# Estimates from a network trained on simulations

[ML-r2SCAN+rVV10] non-crystalline Na29.7Sr28.5O38.4N3.3 (remark: a learned potential made the glass): energy of formation from the elements = -2.04 eV per atom
[ML-r²SCAN] PtFe3Y2 in R-3m: incompressibility = 113 GPa
[ML-r²SCAN] non-crystalline Al19.3Si16.5Y4.4O41.8N17.9 (remark: a learned potential made the glass): predicted bandgap with tail states = 3.47 eV
[ML-HSE06 with spin–orbit coupling] Hg0.3125Cd0.6875S0.125Te0.875/MgTe0.9375Se0.0625 heterojunction, strained to CdTe (001) (remark: this method failed a lab check): CBO (MgSe0.0625Te0.9375 − Hg0.3125Cd0.6875S0.125Te0.875) = 1.48 eV